Machine-learning estimates, not calculations

[estimated DFT-HSE06] HfO2 in Pca21, As on Hf's site next to Cu on Hf's site: E_bind for Fermi level at the host's own trapped hole's level (positive if bound) = 0.51 eV